These calculated values have been blurred a little, so none is exact.

The predicted migration barrier (in all three dimensions) for migration of the N interstitial in wurtzite BeO (singly negative), using approximate HSE06 hybrid DFT, is 2.30 eV.
The entry for F migration by the vacancy mechanism in ZrSiO4 (I41/amd, zircon-type, on O's site, paired with a vacancy of O, charge +3) (remark: The r2SCAN search in 324 sites also met a path whose top is at only about 2.3 eV) records the approximate r2SCAN meta-GGA migration barrier (in all three dimensions) as about 3.3 eV.
With approximate r2SCAN meta-GGA, the migration barrier (in all three dimensions) for migration of the $\mathrm{Hf_{In}}$–$\mathrm{V_{In}}$ pair in InP (doubly negative) is 1.6 eV.
In the approximate HSE06 hybrid DFT description of migration of the Sn interstitial in ordered crystalline ZnGaInO$_4$ (net charge +4) (remark: In r2SCAN a form with the displaced host atom further from the guest, or the host further rearranged, lies up to 0.9 eV below the lowest compact form), the migration barrier (along [0 1 0]) is 0.7 eV.
We consider Cu migration by the vacancy mechanism in NiSi2 (Fm-3m, fluorite-type, on Ni's site, paired with a vacancy of Ni) (remark: In r2SCAN the search met a form with two or more host atoms on other elements' sites, 2.9 eV under the path's top), for which the approximate r2SCAN meta-GGA migration barrier (in all three dimensions) is about 3.15 eV.
Here the migration barrier (within the (0 0 1) plane) for migration of the P interstitial in rhombohedral TaLiO$_3$ (triply positive) is given by approximate HSE06 hybrid DFT as 3.66 eV.
The short answer is that the approximate HSE06 hybrid DFT migration barrier (within the (0 0 1) plane) for migration of the Hf interstitial in hexagonal BN (doubly positive, unpaired electrons: 2) is 1.01 eV.
System: migration of the vanadium interstitial in tetragonal SnO (doubly positive, unpaired electrons: 3); functional: approximate r2SCAN meta-GGA; migration barrier (within the (0 0 1) plane): 1.61 eV.
For migration of the Hf interstitial in MgO (net charge +4) (remark: 1 of the search's elastic bands or relaxations gave no result, which could hide a lower path; r2SCAN's barrier changed by +1.18 eV from the smaller supercell to the larger, so it may not be converged in the cell's size; In r2SCAN another form that isn't compact lies up to 0.4 eV below the one that the barrier counts from), we find the approximate r2SCAN meta-GGA migration barrier (in all three dimensions) to be 3.84 eV.
Note that the approximate HSE06 hybrid DFT migration barrier (in all three dimensions) for N migration by the vacancy mechanism in Ge (Fd-3m, diamond-cubic, on Ge's site, paired with a vacancy of Ge, charge -1) (remark: At the lowest form or the saddle a carrier is only weakly bound, and spreads over much of the supercell) is 3.28 eV.
Approximate r2SCAN meta-GGA | migration of the As interstitial in GaP (singly negative) | migration barrier (in all three dimensions) | 1.2 eV
For the migration barrier (in all three dimensions) for migration of the $\mathrm{Sn_{B}}$–$\mathrm{V_{B}}$ pair in zinc-blende BAs (doubly negative) (remark: The r2SCAN search in 216 sites also met a path whose top is at only about 3.6 eV), the approximate HSE06 hybrid DFT value is about 4.4 eV.
With exchange and correlation described by approximate HSE06 hybrid DFT, the migration barrier (in all three dimensions) for migration of the Cl interstitial in ZnSe (singly positive) is 0.8 eV.
The short answer is that the approximate r2SCAN meta-GGA migration barrier (within the (0 0 1) plane) for migration of the $\mathrm{In_{Zn}}$–$\mathrm{V_{Zn}}$ pair in ZnO (singly negative) is about 1.86 eV.
For migration of the Ge interstitial in bulk 2H-MoS$_2$ (net charge 0) (remark: r2SCAN's barrier changed by -0.16 eV from the smaller supercell to the larger, so it may not be converged in the cell's size), the migration barrier (within the (0 0 1) plane) at the approximate r2SCAN meta-GGA level of theory is 1.07 eV.
Modelling migration of the Hf interstitial in tetragonal TiSrO$_3$ (net charge +4) with approximate r2SCAN meta-GGA, one finds that the migration barrier (in all three dimensions) is about 3.2 eV.
In the approximate r2SCAN meta-GGA description of migration of the $\mathrm{Ge_{Ta}}$–$\mathrm{V_{Ta}}$ pair in WC-type TaN, the migration barrier (within the (0 0 1) plane) is about 3.0 eV.
Applied to S migration by the interstitial mechanism in ZnO (P63mc, wurtzite, charge +2), approximate r2SCAN meta-GGA gives the migration barrier (within the (0 0 1) plane) as 1.05 eV.
